Surrogate-model predictions for possibly hypothetical materials (not first-principles results):

With ML-r2SCAN meta-GGA, we obtain for ZnGa2SiO6 in No. 129 a hole mass of 2.6 m_e.